an ML model of the study of adsorption in HSE06+D4 (starting from r2SCAN's structures) predicts that the (131) surface of orthorhombic Tc$_{2}$FSn$_{3}$ in Cmmm, orthorhombic has a HSE06-D4 adsorption energy of CO of -2.2 eV.
ML-r²SCAN predicts that trigonal Nd$_{42}$Y$_{7}$Zr$_{4}$ZnGa$_{8}$ in P3, trigonal has an elastic shear modulus of 22 GPa.
ML-r2SCAN+rVV10 gives Ga4MnCdS8 in No. 127 an incompressibility of 46 GPa.
ML-r²SCAN predicts that largely disordered NiTa/ZrO$_{2}$ (remark: a learned potential made the glass) has an unrelaxed work of adhesion of 3.8 J m⁻².
ML-r2SCAN with HSE06 band edges predicts that a film of CaPb$_{3}$ on diamond(110) (remark: this method failed a lab check) has a φ$_{Bn}$ of 4.0 eV.
ML-r2SCAN+rVV10 gives amorphous 25Ta$_{2}$O$_{5}$-37.5TeO$_{2}$-37.5TiO$_{2}$ (mol%) (remark: a learned potential made the glass) a Young's modulus of 78 GPa.
ML-r2SCAN+rVV10 predicts that amorphous Sb50La32S18 (remark: a learned potential made the glass) has a density of 6.0 g/cm^3.
ML-HSE06 + spin-orbit coupling predicts that the interface of GaSb with Ga$_{0.625}$Al$_{0.375}$As, (001) orientation, at the in-plane lattice constant of GaSb (remark: this method failed a lab check) has an E$_{v}$(first layer) - E$_{v}$(second layer) of 0.4 eV.
ML-r²SCAN gives orthorhombic Sn$_{2}$CoPd$_{5}$ in Amm2, orthorhombic a formation enthalpy of -0.3 eV atom⁻¹.
ML-r2SCAN+rVV10 predicts that orthorhombic Mo$_{2}$Sb$_{3}$P$_{2}$ in Pmm2, orthorhombic has an incompressibility of 115 GPa.
ML-HSE predicts that indium on the sulfur site in rhombohedral AgInS$_{2}$ in R$\bar{3}$m, rhombohedral (remark: further charges may be stable) has a charge-state transition level (+/0) referenced to the VBM of 0.9 eV.
an ML model of a dielectric-dependent hybrid + spin-orbit coupling predicts that the interface of BiAlO$_{3}$ with Sr$_{0.5}$Pb$_{0.5}$Hf$_{0.75}$Sn$_{0.25}$O$_{3}$, (001) orientation, at the in-plane lattice constant of Ba$_{0.5}$Sr$_{0.5}$TiO$_{3}$ (remark: this method failed a lab check) has an E$_{v}$(first layer) - E$_{v}$(second layer) of -0.2 eV.
ML-r²SCAN predicts that a single V ↔ S site swap in hexagonal V$_{3}$P$_{2}$S in P6$_{3}$/mmc, hexagonal (charge: 0) has an energy cost of swapping two nearby atoms of 5.9 eV.
ML-r2SCAN+rVV10 predicts that C15H9BrCrO3 in P-1 has a hole effective mass m$_{p}$* of 26 m_0.
ML-r²SCAN gives the (0001) surface of hexagonal ZrAu$_{3}$ in P6$_{3}$/mmc, hexagonal an adsorption energy E$_{ads}$ of O at the r2SCAN level of -1.0 eV.
ML-r²SCAN gives the (110) surface of tetragonal Zr$_{2}$PdGe$_{2}$ in P4/mbm, tetragonal a surface energy γ of 1.7 J m⁻².